Surrogate-model predictions

estimated r2SCAN+rVV10 run on P63/mmc Zr(0001) on P63/mmc Pt2B(0001) finished: interfacial work of separation = 4.92 J/m2
estimated r2SCAN+rVV10 run on P-AuBr(001) on a hexagonal Al5C3N(0001) substrate finished: interfacial work of separation = 0.34 J/m2
estimated r2SCAN+rVV10 run on orthorhombic PtGe(001) on a cubic ZrIr3(100) substrate finished: interfacial work of separation = 3.92 J/m2
estimated r2SCAN+rVV10 run on hexagonal Tc(10-11) on a hexagonal Mg(0001) substrate finished: interfacial work of separation = 2.93 J/m2
estimated r2SCAN+rVV10 run on rhombohedral LaAlO3(01-12) on a B1 LuN(100) substrate finished: interfacial work of separation = 1 J/m2
estimated r2SCAN+rVV10 run on P63/mmc Ti3AlC2(0001) on I4/mcm Hf2Si(101) finished: interfacial work of separation = 3.69 J/m2
estimated r2SCAN+rVV10 run on Pnma SrHfO3(010) on I4/mcm SrS2(112) finished: interfacial work of separation = 1.19 J/m2